Machine-learning estimates, not calculations

Q: What does surrogate HSE06 give for the Si_Hf-Co_i complex in polar orthorhombic HfO2?
A: The binding energy (positive if they attract) (Si_Hf(-1) + Co_i(0) → Si_Hf–Co_i(-1)) is 1.37 eV.